Machine-learning estimates, not calculations

Formula	Space group	System	Functional	Migration barrier [eV]
MgO	Fm-3m	Na migration by the interstitial mechanism, rock-salt, charge +1	ML-estimated HSE06	1.1
ZrO2	P21/c	Te migration by the interstitial mechanism, monoclinic, charge +2	surrogate r²SCAN	2.31
ZnO	P63mc	Ni migration by the interstitial mechanism, wurtzite, charge 0	ML-estimated r²SCAN	0.76
zincblende aluminum arsenide	F-43m	tantalum diffusing interstitially, q=+1	surrogate r²SCAN	1.77
rocksalt titanium monocarbide	Fm-3m	vacancy-assisted diffusion of substitutional magnesium on carbon sites	surrogate r²SCAN	4.58
YOF	R-3m	W migration by the interstitial mechanism, rhombohedral, charge +2	surrogate HSE06	1.71
diamond-cubic silicon	Fd-3m	vacancy-assisted diffusion of substitutional iodine on silicon sites, q=+2	surrogate r²SCAN	1.97
corundum aluminium oxide	R-3c	vacancy-assisted diffusion of substitutional carbon on oxygen sites, q=+2	surrogate r²SCAN	2.74
3C-silicon carbide	F-43m	vacancy-assisted diffusion of substitutional oxygen on carbon sites, q=0	ML-r²SCAN	4.22
rhombohedral lanthanum aluminum oxide	R-3c	tungsten diffusing interstitially, q=+6	surrogate HSE06	3.91
bixbyite indium sesquioxide	Ia-3	tungsten diffusing interstitially, q=+6	ML-predicted r²SCAN	1.78
Pt	Fm-3m	F migration by the interstitial mechanism, fcc	surrogate r²SCAN	1.07